compound & space group & case & functional & remark & result \\
\hline
amorphous Si48Ga14Se38 & - & - & ML-HSE06 & a learned potential made the glass & predicted gap without tail states 2.13 eV \\
orthorhombic Sc6SnGe6Te16 & Pnma, No. 62 & - & ML-r²SCAN & - & shear modulus 17.8 GPa \\
glassy As27Ge29S44 & - & - & ML-r2SCAN+D3 & a learned potential made the glass & predicted gap without tail states 1.69 eV \\
trigonal Te3SO8 & P321, No. 150 & - & ML-r2SCAN and r2SCAN+rVV10 & - & static permittivity 18.1 \\
Fm-3m HfC(100) on F-43m ScNiSb(100) & - & - & ML-r2SCAN+rVV10 with HSE06 band edges & this method failed a lab check & electron barrier 0.35 eV \\
amorphous Ta85N15 at 2.911 g/cm³ & - & - & ML-r2SCAN+rVV10 & a learned potential made the glass & formation energy 0.11 eV/atom \\
Ga0.25In0.75As–Al0.5625Ga0.4375As0.8125P0.1875 heterointerface, strained to GaAs (001) & - & - & ML-HSE06 with spin–orbit coupling & this method failed a lab check & electron barrier from the first layer into the second 0.80 eV \\
orthorhombic LaVPd2Sn2 & Pmn21, No. 31 & - & ML-r²SCAN & - & mean electron mass 1.71 electron masses \\
orthorhombic BaNb2O6 (barium metaniobate) & Pbam, No. 55 & - & ML-r²SCAN & - & predicted band gap 3.04 eV \\
hexagonal GdPd3B2 & P6/mmm, No. 191 & (11-21) face & ML-r²SCAN & - & work function 4.03 eV \\
glassy Zr0.69Si0.18Ga0.09W0.04O1.995 & - & - & ML-r2SCAN with HSE06's shift & a learned potential made the glass; this method failed a lab check & predicted Tauc gap 4.82 eV \\
monoclinic Y3ONSe2 & C2/m, No. 12 & antisite Se on the N sublattice (Se_N) & ML-r2SCAN with HSE06 band edges & further charges may be stable & transition level above valence band (+1/0) 2.91 eV \\
Cs4Fe2O5 & C2/c & at 300 K & ML-r2SCAN+U & - & isotopically pure lattice thermal conductivity 0.72 W/(m K) \\
monoclinic Tl2In3SO3F13 & P21/m, No. 11 & - & ML-r²SCAN & - & mean electron mass 1.01 electron masses \\
amorphous Y70Hf30 oxide & - & - & ML-r2SCAN+rVV10 & a learned potential made the glass & formation energy -3.77 eV/atom \\
triclinic Li3ZnO3F3 & P1, No. 1 & - & ML-r2SCAN+U & - & shear modulus 21.3 GPa \\